These calculated values have been blurred a little, so none is exact

| formula | case | functional | (4+/3+) defect level above the top of the valence band [eV] |
|---|---|---|---|
| ferroelectric orthorhombic HfO2 | Ta_Hf-N_O pair | approximate HSE06 | 1.14 |